Machine-learning estimates, not calculations

compound	space group	system	theory	remark	result
β-gallia	C2/m, no. 12	S<sub>O</sub>–Te<sub>O</sub> center	ML-HSE06	-	binding energy (positive if they attract) (S_O(0) + Te_O(0) → S_O–Te_O(0)) 0.2 eV
HfO2	P21/c	In migration by the interstitial mechanism, monoclinic, charge +1	estimated HSE06	-	migration barrier 2.22 eV
monoclinic ordered Hf<sub>0.5</sub>Zr<sub>0.5</sub>O<sub>2</sub>	Pc, no. 7	C<sub>Zr</sub>–N<sub>O</sub> center, modeled as an ordered alloy	ML-estimated HSE06	-	binding energy (positive if they attract) (C_Zr(0) + N_O(-1) → C_Zr–N_O(-1)) 1.08 eV
bixbyite indium sesquioxide	-	Mn<sub>In</sub>–Ti<sub>In</sub> center	ML-estimated HSE06	-	binding energy (positive if they attract) (between neutral defects) 0.11 eV
cubic calcium difluoride	Fm-3m, no. 225	Hf<sub>Ca</sub>–Zr<sub>Ca</sub> center	ML-HSE06	shallow levels aren't counted	transition level above valence band (-1/-2) 9.16 eV
ZrSiO4	I41/amd	Zn on Si's site next to interstitial Mn	ML-predicted HSE06	-	binding energy (positive if they attract) (Zn_Si(-2) + Mn_i(+3) → Zn_Si–Mn_i(+1)) 3.4 eV
molybdenite (molybdenum(IV) sulfide)	P6<sub>3</sub>/mmc, no. 194	Hf<sub>Mo</sub>–O<sub>S</sub> center	ML-estimated HSE06	-	binding energy (positive if they attract) (Fermi level at the conduction band's bottom) 0.42 eV
c-boron nitride	-	Lu<sub>B</sub>–V<sub>B</sub> center	ML-HSE06	-	binding energy (positive if they attract) (Lu_B(0) + v_B(0) → Lu_B–v_B(0)) 2.17 eV
hafnon (hafnium orthosilicate)	-	Na<sub>Hf</sub>–W<sub>Hf</sub> center	ML-estimated HSE06	shallow levels aren't counted	transition level above valence band (-1/-2) 3.91 eV
4H-SiC	P63mc	P on C's site next to interstitial Na	ML-predicted HSE06	-	binding energy (positive if they attract) (between neutral defects) 0.05 eV
α-quartz silicon dioxide	-	V<sub>O</sub>–F<sub>i</sub> center	ML-HSE06	-	binding energy (positive if they attract) (v_O(0) + F_i(-1) → v_O–F_i(-1)) 0.49 eV
zinc-blende GaAs	F-43m	Ti on Ga's site next to Y on Ga's site	estimated HSE06	-	binding energy (positive if they attract) (Ti_Ga(0) + Y_Ga(0) → Ti_Ga–Y_Ga(0)) 0.06 eV
wurtzite gallium(III) nitride	P6<sub>3</sub>mc, no. 186	Hf<sub>Ga</sub>–Ga<sub>i</sub> center	ML-HSE06	shallow levels aren't counted	transition level below conduction band (+2/0) 0.37 eV
α-quartz GeO2	P3121	Ca on Ge's site next to F on O's site	ML-estimated HSE06	shallow levels aren't counted	transition level above valence band (0/-1) 1.95 eV
rutile stannic oxide	P4<sub>2</sub>/mnm, no. 136	Al<sub>Sn</sub>–W<sub>Sn</sub> center	estimated HSE06	-	binding energy (positive if they attract) (between neutral defects) 2.55 eV
bulk 2H-tungsten disulphide	-	Cu diffusing interstitially, doubly positive	estimated r²SCAN	-	migration barrier 0.89 eV
LaAlO3	R-3c	Be migration by the interstitial mechanism, rhombohedral, charge +2	ML-predicted r²SCAN	-	migration barrier 1.33 eV
θ-aluminium oxide	-	Fe diffusing interstitially, net charge 0	ML-estimated HSE06	-	migration barrier 0.18 eV
monoclinic zirconium oxide	-	B<sub>Zr</sub>–In<sub>Zr</sub> center	surrogate HSE06	-	binding energy (positive if they attract) (Fermi level at the host's own trapped hole's level) 0.83 eV
cubic yttrium(III) oxide	-	Zr<sub>Y</sub>–Cu<sub>i</sub> center	ML-HSE06	-	binding energy (positive if they attract) (Zr_Y(-1) + Cu_i(-1) → Zr_Y–Cu_i(-2)) 0.29 eV
diamond cubic elemental silicon	-	Co<sub>i</sub>–Cu<sub>i</sub> center	surrogate HSE06	-	binding energy (positive if they attract) (between neutral defects) 0.64 eV
Si2N2O	Cmc21	C on N's site next to Te on N's site	ML-predicted HSE06	-	binding energy (positive if they attract) (C_N(-1) + Te_N(-1) → C_N–Te_N(-2)) -0.16 eV
monoclinic indium gallium zinc oxide	P2/m, no. 10	Fe<sub>Zn</sub>–S<sub>O</sub> center, modeled as an ordered alloy	estimated HSE06	-	binding energy (positive if they attract) (Fe_Zn(+1) + S_O(+2) → Fe_Zn–S_O(+3)) -0.61 eV
hexagonal La2O3	P-3m1	F on O's site next to interstitial Cr	ML-estimated HSE06	-	binding energy (positive if they attract) (between neutral defects) 0.65 eV
ZnTe	F-43m	Co migration by the interstitial mechanism, zinc-blende, charge +1	ML-predicted HSE06	-	migration barrier 0.49 eV
CuAu-I ordered InGaAs2	P-4m2	F on As's site next to a vacancy of Ga, an ordered alloy	ML-estimated HSE06	-	binding energy (positive if they attract) (F_As(+2) + v_Ga(-3) → F_As–v_Ga(-1)) 2.74 eV
β-trisilicon tetranitride	-	Al<sub>Si</sub>–O<sub>N</sub> center	estimated HSE06	-	binding energy (positive if they attract) (Fermi level at the conduction band's bottom) -1.57 eV
zinc-blende ZnSe	F-43m, no. 216	Fe<sub>Zn</sub>–Li<sub>Zn</sub> center	ML-HSE06	-	binding energy (positive if they attract) (between neutral defects) 0.71 eV
wurtzite ZnO	P63mc	Nb on Zn's site next to interstitial Mn	ML-predicted HSE06	-	binding energy (positive if they attract) (between neutral defects) 0.54 eV
α-beryllia	-	Mg<sub>Be</sub>–H<sub>i</sub> center	ML-predicted HSE06	-	binding energy (positive if they attract) (Mg_Be(0) + H_i(+1) → Mg_Be–H_i(+1)) 0.21 eV
bixbyite scandium(III) oxide	-	S<sub>O</sub>–N<sub>i</sub> center	ML-HSE06	shallow levels aren't counted	transition level above valence band (+1/-1) 2.98 eV
hcp cobalt metal	-	vacancy-assisted diffusion of substitutional C on Co sites	ML-r²SCAN	-	migration barrier 0.81 eV